Estimated by a model fitted to DFT

crystal, system, theory, "pair binding energy (Mo_Ti^0 + vanadium_i^+1 → (Mo_Ti-vanadium_i)^+1, positive means attraction) [eV]"
rutile titanium(IV) oxide, complex formed by vanadium at an interstitial site and Mo substituting for Ti, ML-estimated DFT-HSE06, 0.45